Machine-learning estimates, not calculations

{"formula": "3C-carborundum", "sg": "F-43m", "case": "defect pair of a substitutional phosphorus impurity at the silicon site and a substitutional arsenic impurity at the carbon site", "xc": "surrogate HSE", "binding energy of the complex for neutral defects (positive if bound) [eV]": -0.16}